CaPd5 in P6/mmm, (30-31) surface
functional: ML-r²SCAN
E_vac − E_F: 4.30 eV

NiAs-type IrSb, (0001) surface plane
functional: ML-r²SCAN
E_vac − E_F: 4.79 eV